Formula; Symmetry; Theory; Remark; Result
IrK2NaCl6; Fm-3m, cubic; ML-r²SCAN; -; hole effective mass mh* 3.21 m0
amorphous Ga0.64Ge0.31Sb0.05 alloy; -; ML-r2SCAN+D3; a learned potential made the glass; estimated Eg excluding tail states 1.52 eV